These calculated values have been blurred a little, so none is exact.

The approximate HSE06 prediction for the binding energy (positive if they attract) (Fermi level at the conduction band's bottom) of a Hf dopant on a Si site complexed with a Si-on-N antisite in β-silicon nitride (P6_3/m, #176) (remark: some electrons of Hf_Si–Si_N(-3) may be the host's own; some electrons of Hf_Si(-2) may be the host's own) is -0.26 eV.
The approximate r2SCAN prediction for the binding energy (positive if they attract) (B_C(-1) + O_C(+2) → B_C–O_C(+1)) of B on C's site next to O on C's site in C (Fd-3m) is 4.02 eV.
As for a vacancy on the Hf sublattice complexed with a Li interstitial defect in monoclinic hafnium oxide (P2_1/c, #14) (remark: the host may rearrange around v_Hf(-2)), the binding energy (positive if they attract) (v_Hf(-2) + Li_i(+1) → v_Hf–Li_i(-1)) with approximate HSE06 comes out at about 2.9 eV.
As for a C dopant on an O site complexed with a Cu interstitial defect in alpha-quartz silica (remark: the host may rearrange around C_O–Cu_i(-3); C_O–Cu_i(-3) may not be converged; the host may rearrange around Cu_i(-1)), the binding energy (positive if they attract) (C_O(-2) + Cu_i(-1) → C_O–Cu_i(-3)) with approximate HSE06 comes out at about 0.3 eV.
The table lists the approximate HSE06 binding energy (positive if they attract) (Fermi level at mid-gap) for N on O's site next to Zn on Al's site in alpha-Al2O3 (R-3c) as -0.91 eV.
